| Crystal | Symmetry | Case | Functional | Remark | Result |
|---|---|---|---|---|---|
| cubic GaAs (gallium(III) arsenide) | F-43m, no. 216 | Si substitutional on Ga | an ML model of the study of a defect (r2SCAN, against HSE06's band edges) | further charges may be stable | defect formation energy (DFE) with E<sub>F</sub> at the center of the band gap, under defect-favoring growth conditions 0.3 eV |
| monoclinic C<sub>13</sub>H<sub>12</sub>N<sub>4</sub>O | P2<sub>1</sub>, no. 4 | N vacancy, under the most favorable growth conditions for the defect | ML-r2SCAN with HSE06 band edges | further charges may be stable | midgap formation energy 1.2 eV |
| SrAl2O4 | P21 | La on Sr's site, in the growth that favours it most | ML-r2SCAN with HSE06 band edges | further charges may be stable | midgap formation energy -1.2 eV |
| rhombohedral BiInTe<sub>3</sub> | R3m, no. 160 | In vacancy, under the most favorable growth conditions for the defect | ML-r2SCAN+rVV10 with HSE06 band edges | further charges may be stable | midgap formation energy 0.7 eV |
| tetragonal ordered Cd<sub>0.8</sub>Zn<sub>0.2</sub>Te | I-4, no. 82 | Zn self-interstitial, under the most favorable growth conditions for the defect | ML-r2SCAN+rVV10 with HSE06 band edges | further charges may be stable | midgap formation energy 1.4 eV |
| monoclinic AgGeSbO<sub>5</sub> | C2/c, no. 15 | Os substitutional on Ag, under the most favorable growth conditions for the defect | ML-r2SCAN with HSE06 band edges | further charges may be stable | midgap formation energy 2.1 eV |
| KAsF6 | R-3 | F vacancy, in the growth that favours it most | ML-r2SCAN with HSE06 band edges | further charges may be stable | midgap formation energy 0.9 eV |
| orthorhombic BaSe<sub>2</sub>O<sub>5</sub> (barium pyroselenite) | Pbcn, no. 60 | N substitutional on O, under the most favorable growth conditions for the defect | ML-r2SCAN with HSE06 band edges | further charges may be stable | midgap formation energy 3.3 eV |
| orthorhombic Zn<sub>20</sub>Te<sub>2</sub>Se<sub>15</sub>S<sub>3</sub> | Pmm2, no. 25 | H interstitial | an ML model of the study of a defect (r2SCAN+rVV10, against HSE06's band edges) | further charges may be stable | defect formation energy (DFE) with E<sub>F</sub> at the center of the band gap, under defect-favoring growth conditions 1.9 eV |
| orthorhombic CaZr<sub>2</sub>TeO<sub>8</sub> | Cmmm, no. 65 | Ag interstitial, under the most favorable growth conditions for the defect | ML-r2SCAN with HSE06 band edges | further charges may be stable | midgap formation energy 2.0 eV |
| Ra4Nb2O9 | I-42d | interstitial O, in the growth that favours it most | ML-r2SCAN with HSE06 band edges | further charges may be stable | midgap formation energy 0.6 eV |
| SrY2O4 | Fd-3m | interstitial H, in the growth that favours it most | ML-r2SCAN with HSE06 band edges | further charges may be stable | midgap formation energy 1.0 eV |
| YPSe3S | P-1 | Br on Se's site, in the growth that favours it most | ML-r2SCAN+rVV10 with HSE06 band edges | further charges may be stable | midgap formation energy 1.1 eV |
| tetragonal BaSr<sub>3</sub>Ti<sub>4</sub>O<sub>12</sub> | I4mm, no. 107 | Al interstitial | an ML model of the study of a defect (r2SCAN, against HSE06's band edges) | further charges may be stable | defect formation energy (DFE) with E<sub>F</sub> at the center of the band gap, under defect-favoring growth conditions -1.1 eV |
| tetragonal CaZn<sub>3</sub>Te<sub>4</sub> | I-42m, no. 121 | H interstitial, under the most favorable growth conditions for the defect | ML-r2SCAN+rVV10 with HSE06 band edges | further charges may be stable | midgap formation energy 1.6 eV |
| monoclinic K<sub>4</sub>Ga<sub>3</sub>B<sub>9</sub>S<sub>20</sub> | C2, no. 5 | S self-interstitial, under the most favorable growth conditions for the defect | ML-r2SCAN with HSE06 band edges | further charges may be stable | midgap formation energy 0.6 eV |
| monoclinic Al<sub>2</sub>Sn<sub>2</sub>O<sub>7</sub> | C2/c, no. 15 | N interstitial | an ML model of the study of a defect (r2SCAN, against HSE06's band edges) | further charges may be stable | defect formation energy (DFE) with E<sub>F</sub> at the center of the band gap, under defect-favoring growth conditions 4.8 eV |
| rhombohedral GaAlO<sub>3</sub> | R32, no. 155 | I substitutional on O, under the most favorable growth conditions for the defect | ML-r2SCAN with HSE06 band edges | further charges may be stable | midgap formation energy 5.2 eV |
| hexagonal WTe<sub>2</sub> (tungsten telluride) | P6<sub>3</sub>/mmc, no. 194 | H interstitial, under the most favorable growth conditions for the defect | ML-r2SCAN+rVV10 with HSE06 band edges | further charges may be stable | midgap formation energy 1.2 eV |
| orthorhombic Li<sub>3</sub>PO<sub>4</sub> (trilithium phosphate) | Pmn2<sub>1</sub>, no. 31 | C substitutional on O, under the most favorable growth conditions for the defect | ML-r2SCAN with HSE06 band edges | further charges may be stable | midgap formation energy 4.2 eV |
| orthorhombic Sr<sub>2</sub>MgBi<sub>2</sub> | Cmc2<sub>1</sub>, no. 36 | Sr antisite on the Mg site, under the most favorable growth conditions for the defect | ML-r2SCAN+rVV10 with HSE06 band edges | further charges may be stable | midgap formation energy 0.8 eV |
| cubic Ca<sub>3</sub>SbCl<sub>3</sub> | Pm-3m, no. 221 | Cl vacancy, under the most favorable growth conditions for the defect | ML-r2SCAN+rVV10 with HSE06 band edges | further charges may be stable | midgap formation energy 0.7 eV |
| Dy3S2Cl5 | Pnma | interstitial H | an ML model of the study of a defect (r2SCAN+rVV10, against HSE06's band edges) | further charges may be stable | defect formation energy (DFE) with E<sub>F</sub> at the center of the band gap, under defect-favoring growth conditions 1.7 eV |
| tetragonal BiVO<sub>4</sub> (bismuth orthovanadate) | I4<sub>1</sub>/amd, no. 141 | F substitutional on O, under the most favorable growth conditions for the defect | ML-r2SCAN with HSE06 band edges | further charges may be stable | midgap formation energy 0.0 eV |